formula  method  result
cubic GaAs(111)B with a cubic Si(100) overlayer  ML-r²SCAN+rVV10 with HSE06 band edges  valence band lineup (Si measured from GaAs) -0.09 eV
orthorhombic BaZnF4(010) with a rhombohedral AlF3(10-14) overlayer  ML-r²SCAN+rVV10 with HSE06 band edges  valence band lineup (AlF3 measured from BaZnF4) -1.28 eV